{"compound": "CsKSn2P2", "space_group": "P3m1", "method": "ML-r2SCAN", "cohesive energy [eV atom⁻¹]": 2.93}
{"compound": "Ta4Cu2Sn4GeRu3", "space_group": "I-42d", "method": "ML-r2SCAN", "electron density-of-states effective mass [m_0]": 0.73}